Estimates for ideal, clean interfaces

{"formula": "hexagonal MoN(10-10)/cubic Co2MnGa(110) interface", "xc": "surrogate r2SCAN+rVV10", "ideal work of separation (W_sep) [J/m²]": 3.62}
{"formula": "cubic ThP(100)/hexagonal InN(11-20) interface", "xc": "surrogate r2SCAN+rVV10", "remark": "this method failed a lab check: work of separation", "ideal work of separation (W_sep) [J/m²]": 2.68}
{"formula": "P4/mmm NbIr(110) on P63/mmc Dy(10-10)", "xc": "surrogate r2SCAN+rVV10", "ideal work of separation (W_sep) [J/m²]": 3.56}
{"formula": "orthorhombic Ir3Si4(100)/hexagonal WC(10-10) interface", "xc": "surrogate r2SCAN+rVV10", "ideal work of separation (W_sep) [J/m²]": 3.41}
{"formula": "cubic Nb3Au(100)/cubic CdF2(110) interface", "xc": "surrogate r2SCAN+rVV10", "remark": "this method failed a lab check: work of separation", "ideal work of separation (W_sep) [J/m²]": 2.35}
{"formula": "cubic Ni3Si(111)/trigonal GaAsO4(0001) interface", "xc": "surrogate r2SCAN+rVV10", "remark": "this method failed a lab check: work of separation", "ideal work of separation (W_sep) [J/m²]": 1.66}
{"formula": "cubic Pd(100)/rhombohedral Ba3As2O8(01-12) interface", "xc": "surrogate r2SCAN+rVV10", "remark": "this method failed a lab check: work of separation", "ideal work of separation (W_sep) [J/m²]": 0.83}
{"formula": "hexagonal Mo2GaC(0001)/cubic Ag3PO4(110) interface", "xc": "surrogate r2SCAN+rVV10", "remark": "this method failed a lab check: work of separation", "ideal work of separation (W_sep) [J/m²]": 2.87}
{"formula": "Fd-3m C(110) on Pm-3m BaZrO3(110)", "xc": "surrogate r2SCAN+rVV10", "ideal work of separation (W_sep) [J/m²]": 2.15}
{"formula": "Sr(001)/La-ended La2SiO5(010) (X1 oxyorthosilicate type) interface", "xc": "surrogate r2SCAN+rVV10", "remark": "this method failed a lab check: a work of adhesion's change between two substrates", "separation work [J/m²]": 0.74}
{"formula": "hexagonal Os(10-11)/cubic HfIr3(111) interface", "xc": "surrogate r2SCAN+rVV10", "ideal work of separation (W_sep) [J/m²]": 6.24}
{"formula": "Rh(111)/TiSi2(001) (C49 structure) interface", "xc": "surrogate r2SCAN+rVV10", "remark": "this method has passed no lab check, and failed one on pairs that react", "separation work [J/m²]": 4.92}